Approximate values from a learned model for real and hypothetical materials (not simulated directly):

ML-r²SCAN+rVV10 run on Ag2HgGeTe3S [No. 8], (001)-oriented surface finished: surface energy = 0.4 J/m²